ML estimates.

We ran ML-HSE06 + spin-orbit coupling on the junction between In0.1875Al0.5Ga0.3125P and GaAsSb (Sb fraction 0.125) on Al0.875Ga0.125As(001) (remark: this method failed a lab check) and found that its valence band discontinuity ΔEv (positive if higher in the first layer) is -0.86 eV.
When Nb(110) on Ta2O5(110) (B-type pentoxide structure) is calculated with ML-r2SCAN+rVV10 with HSE06 band edges, the electron Schottky barrier is 0.73 eV.